Within ML-r²SCAN+rVV10 with HSE06 band edges, Nb(100) (Im-3m)/Rb2S(111) (Fm-3m) (remark: this method failed a lab check) is found to have an electron barrier of 0.03 eV. Within ML-r²SCAN+rVV10 with HSE06 band edges, NbAs(101) (I4_1md)/La2O3(0001) (P-3m1) (remark: this method failed a lab check) is found to have an electron barrier of 1.61 eV. Within ML-r²SCAN+rVV10 with HSE06 band edges, TbAs(100) (Fm-3m)/ZrO2(111) (Fm-3m) (remark: this method failed a lab check; 4f levels left out) is found to have an electron barrier of 1.04 eV. Ta4N5(100) (I4/m)/Ge3N4(10-10) (P31c) was studied in ML-r²SCAN+rVV10 with HSE06 band edges (remark: this method failed a lab check), where its electron barrier equals 1.54 eV. V5Si3(110) (I4/mcm)/InSe(0001) (P-6m2) was studied in ML-r²SCAN+rVV10 with HSE06 band edges (remark: this method failed a lab check), where its electron barrier equals 0.56 eV. Within ML-r²SCAN+rVV10 with HSE06 band edges, Na(110) (Im-3m)/KErTe2(10-14) (R-3m) (remark: this method failed a lab check; 4f levels left out) is found to have an electron barrier of 0.17 eV. Mo2N(001) (I4_1/amd)/B6O(0001) (R-3m) was studied in ML-r²SCAN+rVV10 with HSE06 band edges (remark: this method failed a lab check), where its electron barrier equals 0.45 eV. YH2(111) (Fm-3m)/BaSe(100) (Fm-3m) was studied in ML-r²SCAN+rVV10 with HSE06 band edges (remark: this method failed a lab check), where its electron barrier equals 0.14 eV. Within ML-r²SCAN+rVV10 with HSE06 band edges, Nb4O5(100) (P4_2/nmc)/SrHfO3(010) (Pnma) (remark: this method failed a lab check) is found to have an electron barrier of 1.97 eV. Ag(100) (Fm-3m)/AlNbO4(001) (C2/m) was studied in ML-r²SCAN+rVV10 with HSE06 band edges (remark: this method failed a lab check), where its electron barrier equals 0.54 eV. Pm-3m HfIr3(110) on P63/mmc MoSe2(0001) was studied in ML-r²SCAN+rVV10 with HSE06 band edges (remark: this method failed a lab check), where its electron barrier equals 0.55 eV. Within ML-r²SCAN+rVV10 with HSE06 band edges, Ti(10-11) (P6_3/mmc)/BiVO4(010) (C2/c) (remark: this method failed a lab check) is found to have an electron barrier of 0.27 eV. SrHg(100) (Pm-3m)/La2Sn2O7(100) (Fd-3m) was studied in ML-r²SCAN+rVV10 with HSE06 band edges (remark: this method failed a lab check), where its electron barrier equals 0.27 eV. Within ML-r²SCAN+rVV10 with HSE06 band edges, Zr(0001) (P6_3/mmc)/GaGeTe(0001) (R-3m) (remark: this method failed a lab check) is found to have an electron barrier of 0.60 eV. Pd(110) (Fm-3m)/AlInN2(010) (Pmc2_1) [wurtzite (10-10)] was studied in ML-r²SCAN+rVV10 with HSE06 band edges (remark: this method failed a lab check), where its electron barrier equals 1.13 eV. P4/mbm Ta3B2(100) on C2/m Ga2O3(100) was studied in ML-r²SCAN+rVV10 with HSE06 band edges (remark: this method failed a lab check), where its electron barrier equals 0.14 eV. Within ML-r²SCAN+rVV10 with HSE06 band edges, Pd2Si(0001) (P-62m)/ZrO2(111) (Fm-3m) (remark: this method failed a lab check) is found to have an electron barrier of 1.07 eV. Within ML-r²SCAN+rVV10 with HSE06 band edges, YPt3(110) (Pm-3m)/CdAs2(110) (I4_122), lattice match 2 (remark: this method failed a lab check) is found to have an electron barrier of 0.21 eV. Within ML-r²SCAN+rVV10 with HSE06 band edges, Li(111) (Im-3m)/Cu2HgSiS4(010) (Pmn2_1) (remark: this method failed a lab check) is found to have an electron barrier of 0.42 eV. Mg(10-11) (P6_3/mmc)/BaMgF4(010) (Cmc2_1) was studied in ML-r²SCAN+rVV10 with HSE06 band edges (remark: this method failed a lab check), where its electron barrier equals 1.78 eV. Within ML-r²SCAN+rVV10 with HSE06 band edges, NbN(100) (Fm-3m)/Mg2GeO4(110) (Fd-3m) (remark: this method failed a lab check) is found to have an electron barrier of 1.32 eV. Within ML-r²SCAN+rVV10 with HSE06 band edges, Co2AlSi2(01-11) (P-3m1)/Sr3Ti2O7(001) (I4/mmm) (remark: this method failed a lab check) is found to have an electron barrier of 0.08 eV. Ta(110) (Im-3m)/Cs2SnCl6(110) (Fm-3m) was studied in ML-r²SCAN+rVV10 with HSE06 band edges (remark: this method failed a lab check), where its electron barrier equals 0.10 eV. ScNi2(111) (Fd-3m)/MgO(100) (Fm-3m) was studied in ML-r²SCAN+rVV10 with HSE06 band edges (remark: this method failed a lab check), where its electron barrier equals 2.17 eV.